Estimated by a model fitted to DFT

| Compound | Theory | Remark | Work of separation [J m-2] |
|---|---|---|---|
| Sb(0001) on WSi-ended W5Si3(110) (W5Si3 structure) | surrogate r²SCAN+rVV10 | this method has passed no lab check, and failed one on pairs that react | 2.21 |
| Cu(001) on TiSi₂(010) (C54 type) | surrogate r²SCAN+rVV10 | this method has passed no lab check, and failed one on pairs that react | 3.31 |
| cubic CaSe(100) on a cubic CoO(100) substrate | surrogate r²SCAN+rVV10 | - | 0.6 |
| Cmcm ZrGe2(010) on P63/mmc SrAgP(10-10) | surrogate r²SCAN+rVV10 | this method failed a lab check: work of separation | 1.24 |
| I-42d SiO2(110) on R-3m BaGeF6(10-10) | surrogate r²SCAN+rVV10 | - | 1.3 |
| cubic Mo₃Ge(111) on a rhombohedral Sb₂TeSe₂(0001) substrate | surrogate r²SCAN+rVV10 | this method failed a lab check: work of separation | 2.52 |
| cubic ScNiBi(100) on a cubic NaCl(100) substrate | surrogate r²SCAN+rVV10 | - | 0.44 |
| I4/mmm TaNi2(112) on Pnma YF3(010) | surrogate r²SCAN+rVV10 | this method failed a lab check: work of separation | 0.91 |
| Pm-3m HoHg(110) on P63/mcm Ti5Si3(10-10) | surrogate r²SCAN+rVV10 | - | 2.96 |
| cubic LaSe(100) on a tetragonal InGaSb₂(112) [zincblende (110)] substrate | surrogate r²SCAN+rVV10 | this method failed a lab check: work of separation | 1.02 |
| C49 ZrSi₂(021) on a delafossite PtCoO₂(0001) substrate | surrogate r²SCAN+rVV10 | - | 5.87 |
| TaN(112̄0) [P6̄m2] on a cubic YN(100) substrate | surrogate r²SCAN+rVV10 | this method failed a lab check: work of separation | 2.08 |
| β′-NbRu(111) on a cubic YZn(110) substrate | surrogate r²SCAN+rVV10 | - | 3.62 |
| hexagonal TiB₂(0001) on a tetragonal InPS₄(100) substrate | surrogate r²SCAN+rVV10 | this method failed a lab check: work of separation | 3.66 |
| Cu3Au(111) on AlF3(01−12) (rhombohedral trifluoride structure) | surrogate r²SCAN+rVV10 | this method failed a lab check: a work of adhesion's change between two substrates | 0.38 |
| hexagonal Cd(101̄0) on a hexagonal NbN(101̄1) substrate | surrogate r²SCAN+rVV10 | - | 2.56 |
| In(101) on C(001) (diamond type) | surrogate r²SCAN+rVV10 | this method failed its lab check | 1.62 |
| cubic NaF(100) on a tetragonal MgH₂(101) substrate | surrogate r²SCAN+rVV10 | - | 0.35 |
| F-43m GaAs(111)A on R-3m La2GeI2(0001) | surrogate r²SCAN+rVV10 | - | 0.24 |
| Heusler Co₂MnGe(111) on a rock-salt MgO(100) substrate | surrogate r²SCAN+rVV10 | this method failed a lab check: work of separation | 1.36 |
| P2/c MgWO4(010) on Pnma SrY2O4(001) | surrogate r²SCAN+rVV10 | - | 1.23 |
| cubic LaPb₃(110) on a tetragonal Nb₃Si₂(110) substrate | surrogate r²SCAN+rVV10 | - | 2.61 |
| tetragonal InBi(001) on a fcc Al(111) substrate | surrogate r²SCAN+rVV10 | - | 0.72 |
| cubic YIr₂(111) on an orthorhombic Na₂PtO₂(011) substrate | surrogate r²SCAN+rVV10 | this method failed a lab check: work of separation | 1.4 |
| bcc W(100) on a B2 TiTc(100) substrate | surrogate r²SCAN+rVV10 | - | 9.04 |
| orthorhombic Y₃Ge₄(001) on a WC-type MoP(101̄1) substrate | surrogate r²SCAN+rVV10 | - | 2.5 |
| B2 YAg(100) on an antiperovskite Ti₃InN(111) substrate | surrogate r²SCAN+rVV10 | - | 2.9 |
| hexagonal Zr₅Al₃C(101̄0) on a cubic ZnSe(100) substrate | surrogate r²SCAN+rVV10 | this method failed a lab check: work of separation | 1.91 |
| kagome CoSn(0001) on an orthorhombic GeS(100) substrate | surrogate r²SCAN+rVV10 | this method failed a lab check: work of separation | 1.66 |
| P63/mmc Ti3Al(10-10) on Pm-3m NiAl(111) | surrogate r²SCAN+rVV10 | - | 4.13 |
| SiO₂(110) [I4̄2d] on a trigonal BeF₂(101̄1) substrate | surrogate r²SCAN+rVV10 | - | 1.98 |
| P-3m1 PtSe2(0001) on Pm-3m TmIn3(111) | surrogate r²SCAN+rVV10 | - | 1.05 |